Learned estimates of DFT results.

| compound | space group | theory | predicted blueshift of the absorption onset from the bandgap [eV] |
|---|---|---|---|
| NH4In4I5 | Cmm2 | ML-r2SCAN+rVV10 shifted to the HSE06 gap | 0.17 |
| Ag2Nb2RbGeCl17 | P-1 | ML-r2SCAN+rVV10 shifted to the HSE06 gap | 0.09 |
| HfBaGe3N6 | Pnma | ML-r2SCAN shifted to the HSE06 gap | 0.27 |
| PuScNa2O6 | R-3 | ML-r2SCAN shifted to the HSE06 gap | 0.10 |
| Rb2NaEuCl6 | Fm-3m | ML-r2SCAN+rVV10 shifted to the HSE06 gap | 0.08 |
| Tc2MgLi2O6 | P2_1 | ML-r2SCAN shifted to the HSE06 gap | 0.08 |
| CaSn2Te3 | P-3m1 | ML-r2SCAN+rVV10 shifted to the HSE06 gap | 0.23 |
| C15H24N2S4 | P1 | ML-r2SCAN+rVV10 shifted to the HSE06 gap | 0.05 |
| TiCs2S4 | Pbca | ML-r2SCAN+rVV10 shifted to the HSE06 gap | 0.07 |
| BiBaTe2F | P4/nmm | ML-r2SCAN shifted to the HSE06 gap+SOC | 0.00 |
| CsAgYBr5 | C2/c | ML-r2SCAN+rVV10 shifted to the HSE06 gap | 0.24 |
| SrTaO2N (strontium tantalum oxynitride) | C222_1 | ML-r2SCAN shifted to the HSE06 gap | 0.15 |
| PaBa2RbS5 | Immm | ML-r2SCAN+rVV10 shifted to the HSE06 gap | 0.28 |
| Ti2CeNaO6 | Pmn2_1 | ML-r2SCAN+U shifted to the HSE06 gap | 0.14 |
| K3O4At | Imm2 | ML-r2SCAN+rVV10 shifted to the HSE06 gap | 0.19 |
| CuAgAsF6 | P4_2nm | ML-r2SCAN shifted to the HSE06 gap | 0.05 |
| Cs3B2F9 | P63/mmc | ML-r2SCAN shifted to the HSE06 gap | 0.45 |
| Ba3AgSn2Te6RhS3 | R-3m | ML-r2SCAN+rVV10 shifted to the HSE06 gap | 0.55 |
| InAg23BAs7S32 | P1 | ML-r2SCAN shifted to the HSE06 gap | 0.11 |
| Na2BSO4F3 | P-1 | ML-r2SCAN shifted to the HSE06 gap | 1.06 |
| Sn2Re9Mg4Te12Br15 | P-1 | ML-r2SCAN+rVV10 shifted to the HSE06 gap | 0.17 |
| Zn4B2O8 | P-1 | ML-r2SCAN shifted to the HSE06 gap | 0.26 |
| LiAgYBr5 | C2/c | ML-r2SCAN+rVV10 shifted to the HSE06 gap | 0.23 |
| Rb6Mg6Si2Bi3Sb | P-1 | ML-r2SCAN shifted to the HSE06 gap+SOC | 0.25 |
| NbSrH7 | P2_1 | ML-r2SCAN shifted to the HSE06 gap | 0.38 |
| ScBiTe3 | R3m | ML-r2SCAN shifted to the HSE06 gap+SOC | 0.06 |
| TiCdRb2Te4 | I-42m | ML-r2SCAN+rVV10 shifted to the HSE06 gap | 0.19 |
| WSnCuMnO7 | C2/c | ML-r2SCAN+U shifted to the HSE06 gap | 0.09 |
| KMg(CO3)F | P-62m | ML-r2SCAN shifted to the HSE06 gap | 1.42 |
| Sr3SeS2 | Immm | ML-r2SCAN+rVV10 shifted to the HSE06 gap | 0.52 |
| Zn2As2S6 | R-3 | ML-r2SCAN+rVV10 shifted to the HSE06 gap | 0.41 |
| BiAgRbCl5 | C2/c | ML-r2SCAN+rVV10 shifted to the HSE06 gap | 0.17 |